Predictions of a model fitted to DFT for known or invented materials

compound & functional & remark & volumetric mass density [g cm⁻³] \\
\hline
Si0.66Zn0.17Ti0.17Ox glass & ML-r2SCAN+rVV10 & a learned potential made the glass & 2.8 \\
BBaSiOx glass (B:Ba:Si = 77:15:8) & ML-r2SCAN+rVV10 & a learned potential made the glass & 2.9 \\
amorphous Ge20As12Se68 & ML-r2SCAN+rVV10 & a learned potential made the glass & 4.2 \\
In–Ge–Sb–Te glass (3 at.% In, 28 at.% Ge, 14 at.% Sb and 55 at.% Te) & ML-r2SCAN+rVV10 & a learned potential made the glass & 5.7 \\
Ge–Te–Se glass (19 at.% Ge, 29 at.% Te and 52 at.% Se) & ML-r2SCAN+rVV10 & a learned potential made the glass & 4.7 \\
Sb–Te glass (52 at.% Sb and 48 at.% Te) & ML-r2SCAN+rVV10 & a learned potential made the glass & 6.0 \\
amorphous Ni74Al14Ba12 oxynitride with 13% N & ML-r2SCAN+rVV10 & a learned potential made the glass & 5.2 \\
amorphous Mg44Hf32Ta24 oxide & ML-r2SCAN+rVV10 & a learned potential made the glass & 7.1 \\
Ge–As–Te–Se glass (31 at.% Ge, 7 at.% As, 27 at.% Te and 35 at.% Se) & ML-r2SCAN+rVV10 & a learned potential made the glass & 4.8 \\
amorphous Co42La38Nb20 oxide & ML-r2SCAN+rVV10 & a learned potential made the glass & 5.8 \\
glassy Co–Fe–Ni–P (51 at.% Co, 21 at.% Fe, 9 at.% Ni and 19 at.% P) & ML-r²SCAN & a learned potential made the glass & 7.9 \\
glassy Fe–Hf–P (89 at.% Fe, 6 at.% Hf and 5 at.% P) & ML-r²SCAN & a learned potential made the glass & 8.2 \\